{"compound": "Sr2Zn2Ga", "space_group": "C2/c", "system": "neutral Ga vacancy, under gallium-rich conditions", "method": "ML-r²SCAN", "formation enthalpy [eV]": 1.78}
{"compound": "luzonite-type In0.25Ga0.75As", "system": "interstitial H atom, in the growth environment that most promotes this defect", "method": "ML-r²SCAN+rVV10 with HSE06 band edges", "remark": "further charges may be stable", "defect formation energy with E_F halfway between the VBM and CBM [eV]": 1.92}
{"compound": "Zn15O8", "space_group": "Pm", "method": "an ML model of an optimally tuned hybrid", "predicted bandgap [eV]": 0.66}
{"compound": "SbNi2S2Se", "space_group": "P21/m", "method": "ML-r²SCAN+rVV10", "ω_p [eV]": 1.89}
{"compound": "Sr2Ga12Si11Mo", "space_group": "P-6m2", "method": "ML-r²SCAN", "heat of formation [eV per atom]": -0.11}
{"compound": "melt-quenched amorphous hafnium silicon niobium oxide (Si/(Hf+Si+Nb) = 0.33, Nb/(Hf+Si+Nb) = 0.26)", "method": "ML-r²SCAN+rVV10", "remark": "a learned potential made the glass", "mass density [g/cm3]": 5.45}
{"compound": "Ca7PbMo8O32", "space_group": "I-4", "method": "ML-r²SCAN", "electron band mass [m0]": 4.4}
{"compound": "melt-quenched amorphous SiAlBON (28.7 at.% Si, 7.3 at.% Al, 4.4 at.% B, 28.6 at.% O and 31 at.% N)", "method": "ML-r²SCAN with HSE06's shift", "remark": "a learned potential made the glass; this method failed a lab check", "predicted optical gap E_opt from Tauc extrapolation [eV]": 5.09}
{"compound": "Y2SiO5(10-1) [C2/c]/ZnGeO3(0001) [R-3] stack", "method": "ML-r²SCAN+rVV10 with HSE06 band edges", "valence-band edge of Y2SiO5 above that of ZnGeO3 [eV]": 0.10}
{"compound": "HfO2", "space_group": "P63/mmc", "system": "Dy-on-Hf substitution", "method": "ML-HSE06", "remark": "further charges may be stable; 4f levels left out", "ε(−1/0) − E_v [eV]": 0.49}
{"compound": "melt-quenched amorphous Se-Ge-In-As (14 at.% Ge, 10 at.% In and 6 at.% As, balance Se)", "method": "ML-r²SCAN+rVV10", "remark": "a learned potential made the glass", "Young's modulus [GPa]": 17.5}
{"compound": "Sc2ZrTaOs3Ir", "space_group": "Pmm2", "method": "ML-HSE06", "predicted bandgap [eV]": 0.00}